# Properties predicted by machine learning

- MnSbSe2Br in Pnma: ML-r2SCAN+rVV10 average electron effective mass 0.47 m₀
- Im-3m Li(100) on P6/mmm Li3N(10-10): ML-r2SCAN+rVV10 with HSE06 band edges (remark: this method failed a lab check) n-SBH 0.12 eV
- Li₄Rb₆GeB₄O₁₃ in P2₁/c: ML-r2SCAN meta-GGA modulus of rigidity (G) 20.1 GPa
- CaB₄S₇ in Pmn2₁, samarium substitutional on calcium: ML-HSE06 hybrid DFT (remark: further charges may be stable; 4f levels left out) trap level Et − Ev (0/+) 2.92 eV
- La₁₄CSb₈O₇ in P4bm, (110)-oriented surface: ML-r2SCAN meta-GGA electron work function 2.89 eV
- MgBaPF in P4/nmm, vacancy on the fluorine sublattice: ML-r2SCAN with HSE06 band edges (remark: further charges may be stable) trap level Et − Ev (0/+) 2.03 eV
- Al10Ag10Te2Se3S15 in P-1, at 300 K: ML-r2SCAN meta-GGA lattice thermal conductivity κl in the absence of isotopic disorder 0.54 W/(m K)
- CuAuF in P3m1: ML-r2SCAN meta-GGA predicted energy band gap 0.00 eV
- InAgO₂ in P6₃/mmc, indium-on-silver antisite, in the growth that favours it most: ML-r2SCAN with HSE06 band edges (remark: further charges may be stable) formation energy (EF = Eg/2) 2.27 eV
- K₃IBrCl in P2₁/m, (20-1)-oriented surface: ML-r2SCAN+rVV10 surface energy per unit area 0.22 J m-2
- tantalum(110) coating on TiO2-terminated barium titanate (001): ML-r2SCAN+rVV10 with HSE06 band edges n-SBH -0.04 eV
- PbCdLi₂S₄ in Pmn2₁, antimony substitutional on lead: ML-r2SCAN with HSE06 band edges (remark: further charges may be stable) trap level Et − Ev (0/+) 1.69 eV